1. hexagonal In1 La1 Pd1 Pt1 (space group P-6m2): ML-r2SCAN shear modulus μ 32.8 GPa
2. Ca4V3O7 (space group R-3m): ML-r2SCAN+U shear modulus μ 97 GPa